ML estimates for real and hypothetical materials (not calculations).

| formula | symmetry | functional | elastic tensor component C12 [GPa] |
|---|---|---|---|
| ScGeTe3 | P-31m | ML-r2SCAN+rVV10 | 21 |
| InTa2Au2Zn2 | C2/m | ML-r2SCAN | 117 |
| ScPd7Pt7W | P4/mmm | ML-r2SCAN | 177 |
| Ti14H14CuN4O6 | P-1 | ML-r2SCAN+rVV10 | 91 |
| InSn3 | Cmcm | ML-r2SCAN | 37 |
| CaAgAu2Al2 | P-3m1 | ML-r2SCAN | 77 |
| Ru7Ge8 | P2/m | ML-r2SCAN | 133 |
| Ta12Fe3NiPt2 | P-3m1 | ML-r2SCAN | 156 |
| Ca3Cu2Ga | P21 | ML-r2SCAN | 28 |
| Zr2IrRh3Al2 | P3m1 | ML-r2SCAN | 159 |
| C8H8ClN3O | P-1 | ML-r2SCAN+rVV10 | 9 |
| Cu2InHfO6 | C2/m | ML-r2SCAN | 119 |
| LiGaGe6 | P6_1 | ML-r2SCAN | 33 |
| MgNi4O5 | C2/m | ML-r2SCAN+U | 126 |
| Ca3Mg7Cu4 | C2/m | ML-r2SCAN | 35 |
| Sc9In3O2 | P-3m1 | ML-r2SCAN | 57 |